Estimates from a network trained on simulations

When a film of PtIn2 on 3C-SiC (110) is calculated with ML-r2SCAN, the specific interfacial energy is 2.25 J m⁻².
We ran ML-r2SCAN on YIr2 on Si(001), with segregated Ga and found that its specific interfacial energy is -0.02 J m⁻².
When NiBi2 on SiGe(001) is calculated with ML-r2SCAN, the specific interfacial energy is 0.36 J m⁻².
We ran ML-r2SCAN on a film of scandium monogermanide on 4H-SiC (0001) and found that its specific interfacial energy is 1.74 J m⁻².
We ran ML-r2SCAN on α-FeSi2 on InAlAs2(001) and found that its specific interfacial energy is 1.87 J m⁻².
We ran ML-r2SCAN on a film of α-FeSi2 on aluminum phosphide (110) and found that its specific interfacial energy is 1.78 J m⁻².
We ran ML-r2SCAN on a film of titanium aluminum carbide 312 on InGaP2 (110) and found that its specific interfacial energy is -0.98 J m⁻².
When a film of ScAu on gallium nitride (000-1) is calculated with ML-r2SCAN, the specific interfacial energy is 0.43 J m⁻².